Predictions of a model fitted to DFT for possibly hypothetical materials.

[ML-r²SCAN] monoclinic LaCd2Ag2Sn2O10 in Cc, temperature: 300: directionally averaged lattice thermal conductivity κ_l at room temperature for a monoisotopic composition (Peierls–Boltzmann equation, r2SCAN) = 2.93 W/m·K
[ML-r²SCAN] rhombohedral CaGeB2S6 in R-3, at 300 K: isotopically pure lattice thermal conductivity = 2.75 W/m·K
[ML-r²SCAN+rVV10] cubic Na3AsTe3 in F-43m: directionally averaged lattice thermal conductivity κ_l at room temperature for a monoisotopic composition (Peierls–Boltzmann equation, r2SCAN) = 0.40 W/m·K
[ML-r²SCAN] cubic Sm2O3 in Ia-3, at 300 K: isotopically pure lattice thermal conductivity = 10.6 W/m·K
[ML-r²SCAN] tetragonal MgAl2SiP4 in I-4: directionally averaged lattice thermal conductivity κ_l at room temperature for a monoisotopic composition (Peierls–Boltzmann equation, r2SCAN) = 39 W/m·K
[ML-r²SCAN] Al4HgBiSb3As2 in R3m: directionally averaged lattice thermal conductivity κ_l at room temperature for a monoisotopic composition (Peierls–Boltzmann equation, r2SCAN) = 4.1 W/m·K
[ML-r²SCAN] rhombohedral Sr3GdAlO6 in R-3c, at 300 K: isotopically pure lattice thermal conductivity = 4.3 W/m·K
[ML-r²SCAN+rVV10] monoclinic BaGe2NbN5 in P21/c: directionally averaged lattice thermal conductivity κ_l at room temperature for a monoisotopic composition (Peierls–Boltzmann equation, r2SCAN) = 3.18 W/m·K
[ML-r²SCAN] tetragonal CsI3O8 in P-4, at 300 K: isotopically pure lattice thermal conductivity = 0.67 W/m·K
[ML-r²SCAN+rVV10] Na2MgGe2B2Te9 in P-62m, at 300 K: isotopically pure lattice thermal conductivity = 0.50 W/m·K
[ML-r²SCAN] orthorhombic Li2SnO3 in Fddd: directionally averaged lattice thermal conductivity κ_l at room temperature for a monoisotopic composition (Peierls–Boltzmann equation, r2SCAN) = 2.94 W/m·K
[ML-r²SCAN] monoclinic MnV(PO4)2 in P21/m, at 300 K: isotopically pure lattice thermal conductivity = 5.7 W/m·K
[ML-r²SCAN] BaTi2SnTe3O14 in P312: directionally averaged lattice thermal conductivity κ_l at room temperature for a monoisotopic composition (Peierls–Boltzmann equation, r2SCAN) = 2.43 W/m·K
[ML-r²SCAN+U] KCr(TeO3)2 in P1, at 300 K: isotopically pure lattice thermal conductivity = 2.23 W/m·K
[ML-r²SCAN+rVV10] monoclinic Sr3TmCe3YAs8 in P21/m, temperature: 300: directionally averaged lattice thermal conductivity κ_l at room temperature for a monoisotopic composition (Peierls–Boltzmann equation, r2SCAN) = 6.7 W/m·K
[ML-r²SCAN] trigonal Ba3ZnTaNbO9 in P3m1, at 300 K: isotopically pure lattice thermal conductivity = 3.3 W/m·K